Neither calculated nor measured, every value below is a machine-learned model's estimate of what the named method would find. Some random noise has been added.

If ML-estimated HSE06 is used for the W-on-Si substitution and an extra Ni atom between lattice sites in adjacent positions in the 4H-SiC lattice, the resulting binding energy (energy released when two neutral defects form a neutral pair) is about 3.0 eV.
Within the ML-estimated r2SCAN+rVV10 approximation, the work of adhesion (energy per area to part the interface into relaxed surfaces, leaving the impurity where the energy is lower) for a film of Ag(111) on HfO2(111) (baddeleyite structure) with Al at a coverage of 0.14 ML at the interface (remark: this method failed a lab check: a work of adhesion's change between two substrates) takes the value 1.10 J/m².
Q: What is the ML-estimated r2SCAN segregation energy (minimum dopant energy over interface sites minus its energy within the semiconductor) for Se on a host lattice site at an interface site in the IrSi (MnP type)/SiGe(001) stack (remark: an idealized interface)? A: about -2.33 eV.
For the segregation energy (best interface site versus semiconductor bulk, negative values favour pile-up) of the Be_Si substitutional defect at the plane of contact between NbC and Si(001) (remark: an idealized interface), ML-estimated r2SCAN yields -2.16 eV.
As for the first-neighbour pair formed by Li occupying one C site and the Ti_C substitutional defect in diamond, the association energy (energy released on pairing, with all species neutral) with ML-estimated HSE06 comes out at about 5.62 eV.
The ML-estimated r2SCAN+rVV10 prediction for the work of separation (relaxed, with the impurity staying on whichever surface gives the lower energy) of a layer of Ni(111) on a substrate of IrO2(110) (rutile structure) with 0.40 ML of S sandwiched between them (remark: this method has passed no lab check, and failed one on pairs that react) is 1.4 J/m².
For S on a host lattice site sitting between the amorphous Ho2Si2O7 film and the Si(001) surface (remark: an idealized interface; a learned potential made the glass), ML-estimated r2SCAN gives the interface segregation energy (referenced to the dopant inside the semiconductor, negative if the best interface site attracts it) as -1.8 eV.
With exchange and correlation described by ML-estimated HSE06, the binding energy (drop in energy from two distant neutral defects to one neutral pair) for SiGe, ordered as zinc blende (the real alloy is random) containing Cr at a site normally held by Si and Ca substituting for Ge as nearest neighbours is 1.91 eV.
Note that the ML-estimated HSE06 defect-defect binding energy for the nearest-neighbour configuration of substitutional Br on the S site and the Sr-on-Mo substitution in monolayer MoS2 (remark: all defects neutral) is about 2.2 eV.
For a system consisting of O substituting for Si next to one N atom in place of a host Si atom in SiGe (F-43m) (remark: all defects neutral), the ML-estimated HSE06 defect-pair binding energy is 1.0 eV.
The entry for NiGe on Si(110) with interstitial Ta at the interface (remark: an idealized interface) records the ML-estimated r2SCAN solute segregation energy (energy with the dopant at its preferred interface site less that with it in the semiconductor) as -2.0 eV.
According to ML-estimated r2SCAN, the bulk-to-interface segregation energy for a single Mo interstitial in the interfacial region of amorphous Ti0.8Zr0.2O2/Ge(001) (remark: an idealized interface; a learned potential made the glass) equals -1.36 eV.
For the nearest-neighbour configuration of the Sc interstitial and the Nb interstitial in bixbyite Sc2O3, we find the ML-estimated HSE06 defect-pair binding energy (all species neutral, positive for attraction) to be -0.1 eV.
Entry for interstitial S as a nearest neighbour of substitutional Ti on the Ge site in Ge: ML-estimated HSE06 binding energy (drop in energy from two distant neutral defects to one neutral pair) = 2.08 eV.
If ML-estimated HSE06 is used for the vanadium interstitial attached to a vacancy with four S on neighbouring lattice sites in germanium (remark: all defects neutral), the resulting binding energy of the added interstitial is 2.5 eV.
When a single Ta interstitial adjacent to the Cl interstitial in hexagonal La2O3 (remark: all defects neutral) is treated with ML-estimated HSE06, the pair binding energy is 4.4 eV.
In ML-estimated r2SCAN, the relaxed separation work (lower of the values for leaving the impurity on the film or on the substrate) associated with Cr(110) bonded to TaC(110) (rock salt structure) with 1.4e15 N atoms per square centimetre in between (remark: not checked against measurements) is 3.2 J/m2.
